| Compound | Symmetry | Case | Method | Occupied surface-state level above the bulk VBM [eV] |
|---|---|---|---|---|
| ZnMnO3 | Pnma | (101) surface | ML-r2SCAN | 0.295 |
| Sn7Ca2O16 (111) | P-4b2 | - | ML-r2SCAN | 0.513 |
| Si2ON2 | Cmc21 | (100) surface | ML-r2SCAN | 1.77 |
| C4H12CaO10 (01-1) | P-1 | - | ML-r2SCAN | 0.353 |
| Sn2Zn2AsP3 (010) | C2 | - | ML-r2SCAN | 0.178 |
| CdNa2SiO4 (011) | Pc | - | ML-r2SCAN | 0.338 |
| Sn2La2O7 (001) | P2_1/c | - | ML-r2SCAN | 0.336 |
| Sn3Mg2O8 (111) | P4_332 | - | ML-r2SCAN | 0.82 |
| HfAl4O8 (71-1) | C2/m | - | ML-r2SCAN | 1.00 |
| BeSe4N6 | Pnnm | (010) surface | ML-r2SCAN | 0.217 |
| Ba2GeO4 (100) | P2_1/c | - | ML-r2SCAN | 0.443 |
| K2Ag2HgCl6 | C2/m | (100) surface | ML-r²SCAN+rVV10 | 0.215 |
| CrMnRa2O6 (10-1) | P2_1/c | - | ML-r²SCAN+U | 0.209 |
| InCrLa2B4O12 (10-14) | R-3 | - | ML-r2SCAN | 0.348 |
| MgLaSbTe (101) | P4/nmm | - | ML-r2SCAN | 0.210 |
| MgS3 (001) | P-42_1m | - | ML-r2SCAN | 0.303 |
| LaBa2AsO6 (001) | C2/m | - | ML-r2SCAN | 0.186 |
| Ca3SbP | Pnma | (001) surface | ML-r²SCAN+rVV10 | 0.153 |
| As2F7 | P21/m | (011) surface | ML-r²SCAN+rVV10 | 0.302 |
| Na3SbSe3 (100) | P2_13 | - | ML-r²SCAN+rVV10 | 0.168 |
| VSiH6 (10-14) | R-3 | - | ML-r²SCAN+U | 0.201 |
| GeSi2O6 (100) | C2/c | - | ML-r2SCAN | 0.547 |
| Gd4Al2O9 | P21/c | (102) surface | ML-r2SCAN | 0.78 |
| Cd2Cu3Sb2RhF8 (011) | P-1 | - | ML-r²SCAN+rVV10 | 0.185 |